Surrogate-model predictions

| Compound | Space group | Case | Functional | Result |
|---|---|---|---|---|
| sinoite (Si2N2O) | - | complex formed by the oxygen vacancy and chlorine at an interstitial site (V(O)–Cl(i)) | estimated DFT-HSE06 | association energy (neutral pair from neutral constituents, positive = bound) 2.15 eV |
| α-Al2O3 | R-3c | Ga on O's site next to Re on Al's site | ML-estimated DFT-HSE06 | association energy (neutral pair from neutral constituents, positive = bound) 2.97 eV |
| ZnTe | F-43m | Ta migration by the interstitial mechanism, zinc-blende, charge +3 | surrogate DFT-r2SCAN | migration barrier 1.46 eV |
| bixbyite In2O3 | - | vacancy-mediated cadmium diffusion on the indium sublattice, q = -4 | estimated DFT-r2SCAN | migration barrier 2.11 eV |